Estimated by a model fitted to DFT

Calculations on In(110) (I4/mmm) grown on ScAlN2(010) (Pmc2_1) [wurtzite (10-10)] with ML-r²SCAN+rVV10 (remark: this method failed a lab check: work of separation) yield a work of separation (WoS) of 1.38 J m⁻².
With ML-r²SCAN+rVV10, we obtain for VH2(110) (Fm-3m) grown on SrMg(100) (Pm-3m) a work of separation (WoS) of 2.05 J m⁻².
With ML-r²SCAN+rVV10, we obtain for ScAlO3(100) (Pnma) grown on SiO2(100) (I-42d) a work of separation (WoS) of 3.29 J m⁻².
Calculations on Pm-3m NbRh3(111) on P4/nmm LaCuOS(001) with ML-r²SCAN+rVV10 (remark: this method failed a lab check: work of separation) yield a work of separation (WoS) of 2.13 J m⁻².
With ML-r²SCAN+rVV10, we obtain for the YF3(001)–Pd(111) interface (remark: this method failed a lab check: a work of adhesion's change between two substrates) an interfacial cleavage energy of 0.72 J m⁻².
Calculations on P4/mbm V3B2(110) on F-43m CdS(110) with ML-r²SCAN+rVV10 (remark: this method failed a lab check: work of separation) yield a work of separation (WoS) of 2.9 J m⁻².
Calculations on C2/m CuAl(10-1) on I4/mmm TiH2(101) with ML-r²SCAN+rVV10 yield a work of separation (WoS) of 1.87 J m⁻².
With ML-r²SCAN+rVV10, we obtain for TaAs2(20-1) (C2/m) grown on Pb(100) (Fm-3m) a work of separation (WoS) of 1.25 J m⁻².
Calculations on P4/mmm NbIr(101) on R-3 SbI3(01-12) with ML-r²SCAN+rVV10 (remark: this method failed a lab check: work of separation) yield a work of separation (WoS) of 1.73 J m⁻².
Calculations on LiPd(10-10) (P-6m2) grown on PbSe(100) (Fm-3m) with ML-r²SCAN+rVV10 (remark: this method failed a lab check: work of separation) yield a work of separation (WoS) of 1.59 J m⁻².
Calculations on Ta(100) (Im-3m) grown on Mo5Ge3(100) (I4/mcm) with ML-r²SCAN+rVV10 yield a work of separation (WoS) of 3.34 J m⁻².
With ML-r²SCAN+rVV10, we obtain for the BaF2(110)–Ru(0001) interface (remark: this method failed a lab check: a work of adhesion's change between two substrates) an interfacial cleavage energy of 0.5 J m⁻².
Calculations on As2O5(110) (P2_12_12_1) grown on Si2N2O(010) (Cmc2_1) with ML-r²SCAN+rVV10 yield a work of separation (WoS) of 2.03 J m⁻².
Calculations on V3Si(100) (Pm-3n) grown on Cs2PbCl6(100) (Fm-3m) with ML-r²SCAN+rVV10 (remark: this method failed a lab check: work of separation) yield a work of separation (WoS) of 0.76 J m⁻².
With ML-r²SCAN+rVV10, we obtain for Pm-3m TbMg(100) on Fm-3m ZrB12(100) a work of separation (WoS) of 4.08 J m⁻².
With ML-r²SCAN+rVV10, we obtain for the YF3(111)–Cd(0001) interface (remark: this method failed a lab check: a work of adhesion's change between two substrates) an interfacial cleavage energy of 0.37 J m⁻².
Calculations on the LiYF4(112)–Cu(001) interface with ML-r²SCAN+rVV10 (remark: this method failed a lab check: a work of adhesion's change between two substrates) yield an interfacial cleavage energy of 0.47 J m⁻².
Calculations on Ti2AlC(0001) (P6_3/mmc) grown on PdSb2(111) (Pa-3) with ML-r²SCAN+rVV10 yield a work of separation (WoS) of 3.39 J m⁻².
Calculations on BaAg5(10-10) (P6/mmm) grown on NaBr(100) (Fm-3m) with ML-r²SCAN+rVV10 (remark: this method failed a lab check: work of separation) yield a work of separation (WoS) of 0.4 J m⁻².
Calculations on I41/amd Sn(100) on P63/mcm Zr5Ge3(10-10) with ML-r²SCAN+rVV10 yield a work of separation (WoS) of 2.54 J m⁻².
Calculations on Fm-3m Ir(100) on Im-3 IrP3(110) with ML-r²SCAN+rVV10 (remark: this method failed a lab check: work of separation) yield a work of separation (WoS) of 4.32 J m⁻².
With ML-r²SCAN+rVV10, we obtain for Fm-3m ScN(100) on P21/m V2O5(001) a work of separation (WoS) of 1.09 J m⁻².
Calculations on ZrW2(100) (Fd-3m) grown on Nb3Ge(100) (Pm-3n) with ML-r²SCAN+rVV10 yield a work of separation (WoS) of 5.85 J m⁻².
Calculations on BiPO4(0001) (P3_121) grown on RbLuSe2(0001) (R-3m) with ML-r²SCAN+rVV10 yield a work of separation (WoS) of 0.57 J m⁻².